Approximate values from a learned model for known or invented materials (not calculations)

SrFeSe2 [Pmc21, orthorhombic], Li substitutional on Fe / ML-r²SCAN+rVV10 with HSE06 band edges (remark: further charges may be stable) / ε(+1/0) − E$_{v}$: 0.42 eV
actinium(III) oxide [Ia$\bar{3}$], v$_{\mathrm{O}}$ / ML-r²SCAN with HSE06 band edges (remark: further charges may be stable) / ε(+1/0) − E$_{v}$: 3.88 eV
LiCuCO$_{3}$ [P2$_{1}$/c], Mg$_{\mathrm{Cu}}$ / ML-HSE06 hybrid DFT (remark: further charges may be stable) / ε(+1/0) − E$_{v}$: 1.96 eV
SbO(AsO$_{4}$) [P2$_{1}$2$_{1}$2$_{1}$], Mo$_{\mathrm{Sb}}$ / ML-r²SCAN with HSE06 band edges (remark: further charges may be stable) / ε(+1/0) − E$_{v}$: 2.89 eV
CaAl2S4 [P-3m1], S on Al's site / ML-HSE06 hybrid DFT (remark: further charges may be stable) / ε(+1/0) − E$_{v}$: 0.59 eV
cadmium aluminum selenide [R$\bar{3}$m], v$_{\mathrm{Cd}}$ / ML-r²SCAN+rVV10 with HSE06 band edges (remark: further charges may be stable) / ε(+1/0) − E$_{v}$: 0.18 eV
Cd$_{2}$GeP$_{4}$ [Pnma], O$_{\mathrm{P}}$ / ML-HSE06 hybrid DFT (remark: further charges may be stable) / ε(+1/0) − E$_{v}$: 0.76 eV
Ag2MnCO2F6 [C2/m], Ag on the F site / ML-HSE06 hybrid DFT (remark: further charges may be stable) / ε(+1/0) − E$_{v}$: 1.41 eV
ZnBeSe2 [I-42d], Cu on Zn's site / ML-r²SCAN with HSE06 band edges (remark: further charges may be stable) / ε(+1/0) − E$_{v}$: 0.24 eV
barium zinc fluoride [Cmc2$_{1}$], Cl$_{\mathrm{F}}$ / ML-HSE06 hybrid DFT (remark: further charges may be stable) / ε(+1/0) − E$_{v}$: 1.02 eV
tungsten(VI) oxide [P$\bar{1}$], I$_{\mathrm{O}}$ / ML-HSE06 hybrid DFT (remark: further charges may be stable) / ε(+1/0) − E$_{v}$: 2.93 eV
NiScO$_{2}$ [R$\bar{3}$m], Sc$_{\mathrm{Ni}}$ / ML-r²SCAN with HSE06 band edges (remark: further charges may be stable) / ε(+1/0) − E$_{v}$: 2.19 eV
Sr2MgBiSb [Cmc21], C on Sb's site / ML-HSE06 hybrid DFT (remark: further charges may be stable) / ε(+1/0) − E$_{v}$: 0.06 eV
GaScO3 [Pna21], O vacancy / ML-DD-RSH-CAM (remark: further charges may be stable) / ε(+1/0) − E$_{v}$: 5.18 eV
SrCaSi [Pnma], P$_{\mathrm{Si}}$ / ML-r²SCAN with HSE06 band edges (remark: further charges may be stable) / ε(+1/0) − E$_{v}$: 0.85 eV
calcium magnesium silicide [Pnma], Ca$_{\mathrm{i}}$ / ML-HSE06 hybrid DFT (remark: further charges may be stable) / ε(+1/0) − E$_{v}$: 0.26 eV
CsHg$_{2}$S$_{3}$ [Cmc2$_{1}$], Hg$_{\mathrm{S}}$ / ML-HSE06 hybrid DFT (remark: further charges may be stable) / ε(+1/0) − E$_{v}$: 1.08 eV
NiV2O6 [C2/m], interstitial O / ML-HSE06 hybrid DFT (remark: further charges may be stable) / ε(+1/0) − E$_{v}$: 1.42 eV
PtSi3As2 [P1], In on As's site / ML-DD-RSH-CAM (remark: further charges may be stable) / ε(+1/0) − E$_{v}$: 0.06 eV
La$_{2}$MgZnTe$_{5}$ [Cmc2$_{1}$], Ni$_{\mathrm{Zn}}$ / ML-r²SCAN with HSE06 band edges (remark: further charges may be stable) / ε(+1/0) − E$_{v}$: 0.06 eV
AgCuCdSiTe$_{4}$ [I$\bar{4}$], Cr$_{\mathrm{Cd}}$ / ML-r²SCAN+rVV10 with HSE06 band edges (remark: further charges may be stable) / ε(+1/0) − E$_{v}$: 0.10 eV
RbSb$_{2}$ [C2/m], C$_{\mathrm{Sb}}$ / ML-HSE06 hybrid DFT (remark: further charges may be stable) / ε(+1/0) − E$_{v}$: 0.13 eV
Hg$_{2}$GeO$_{4}$ [Fddd], F$_{\mathrm{O}}$ / ML-r²SCAN+rVV10 with HSE06 band edges (remark: further charges may be stable) / ε(+1/0) − E$_{v}$: 2.29 eV
Ag2MgGeO4 [I-4], Al on Mg's site / ML-HSE06 hybrid DFT (remark: further charges may be stable) / ε(+1/0) − E$_{v}$: 1.97 eV